Estimated by a model fitted to DFT

ferroelectric orthorhombic HfO2, Lu_Hf-Sn_Hf pair
functional: ML-estimated HSE06
Fermi-level-dependent binding energy at mid-gap: 0.06 eV

HfZrO4 (space group Pc), 1NN complex of substitutional Li on the Hf site with one Sr atom in place of a host Zr atom, an ordered alloy
functional: ML-HSE06
energy lowering upon pairing, Li_Hf(0) + Sr_Zr(+1) → Li_Hf–Sr_Zr(+1): 1.73 eV

beta-SiC, 1NN complex of an extra Be atom between lattice sites with an interstitial Cr atom
functional: ML-estimated HSE06
remark: shallow levels aren't counted
ε(+4/+3) above the valence band maximum: 0.11 eV

wurtzite GaN, B on Ga's site next to La on Ga's site
functional: ML-predicted HSE06
remark: shallow levels aren't counted
transition level above valence band (+1/0): 0.52 eV

wurtzite AlN, La in place of one Al atom paired with an extra, interstitial Li atom
functional: surrogate HSE06
binding energy of the -1 complex: 0.77 eV

alpha-Al2O3, substitutional S on the O site paired with one Li atom in an interstitial position at nearest-neighbour distance
functional: estimated HSE06
binding energy of the +3 complex: -0.4 eV

zinc-blende GaAs, Al on Ga's site next to Zn on Ga's site
functional: ML-estimated HSE06
binding energy in the neutral charge state: 0 eV

bixbyite In2O3, substitutional Mn on the In site in the first coordination shell of Ga at a site normally held by In
functional: ML-HSE06
binding energy (positive if they attract) (Ga_In(0) + Mn_In(+1) → Ga_In–Mn_In(+1)): 0.07 eV

monoclinic ZrO2, Ca on Zr's site next to Hf on Zr's site
functional: ML-estimated HSE06
remark: shallow levels aren't counted
ε(0/-2) referenced to the valence band edge: 1.26 eV

tetragonal SrTiO3, first-neighbour pair formed by Cu substituting for Ti and a single Ag atom replacing Sr
functional: estimated HSE06
pair binding energy (Ag_Sr(0) + Cu_Ti(0) → Ag_Sr–Cu_Ti(0)): 0.54 eV

diamond cubic Si, V_Si-Cu_i pair
functional: ML-predicted HSE06
remark: shallow levels aren't counted
transition level above valence band (+1/0): 0.23 eV

hexagonal GeO2, interstitial H next to the Nb_Ge substitutional defect
functional: surrogate HSE06
equilibrium binding energy at mid-gap: -0.56 eV